Within ML-DFT (r2SCAN), LiRaSb (space group Pnma) is found to have a cohesive energy with SOC of 2.88 eV atom⁻¹.
Within ML-DFT (r2SCAN), Dy4GaRu (space group F-43m) is found to have a volume per atom of 24.6 Å^3/atom.
Within ML-DFT (r2SCAN), DyMgGa (space group P63/mmc) is found to have a CIE 1976 lightness of 77.2.
SmFe2O4Br (space group P4/mmm) (at T = 300 K) was studied in ML-DFT (r2SCAN), where its anharmonic phonon linewidth as a percentage of phonon frequency (weighted by heat capacity) equals 2.57.
Within ML-DFT (r2SCAN), Co2Au3As (space group Fmmm) is found to have a reflectance at 450 nm of 55.7 %.
Within ML-r2SCAN+rVV10, Ca3Si2S7 (space group P63) is found to have a predicted direct band gap deformation potential ∂Eg,dir/∂ln V of 1.03 eV.
Within ML-DFT (r2SCAN), La2Sn3Ni2Zn (space group Cm) is found to have a CIE 1976 lightness of 74.8.
Mg4Cd16Te5Se15 (space group Cmcm) was studied in ML-r2SCAN, of the electrons alone, at long wavelengths, where its optical anisotropy Δn equals 0.030.
ZrCo4P2 (space group P4_2/mnm) was studied in ML-DFT (r2SCAN), where its elastic constant C13 equals 145 GPa.
Lu2Th2O7 (space group C2/m) was studied in ML-DFT (r2SCAN), where its Fröhlich coupling constant α for electrons equals 2.20.
CH3Cl3Si (space group P21/c) was studied in ML-hybrid DFT (HSE06), where its refractive index n equals 1.587.
YPtNb6 (space group P4/mmm) was studied in ML-DFT (r2SCAN), where its elastic constant C11 equals 245 GPa.
Within ML-DFT (r2SCAN), Ca5Sn12Ge8 (space group I4/m) is found to have an ε″ (interband, 5 eV) of 5.63.
a-Ga0.81Zn0.13Ge0.06O1.47 was studied in ML-r2SCAN+rVV10 (remark: a learned potential made the glass), where its ⟨CN_cation⟩ equals 4.54.
Within ML-r2SCAN+U, Rb3Mn(AgO4)2 (space group P-3m1) is found to have a hole eff. mass (ab plane) of 8.9 mₑ.
VIn2Fe4TeO14 (space group P2_1) was studied in ML-DFT (r2SCAN), where its electron effective mass me* along the c direction equals 7.3 mₑ.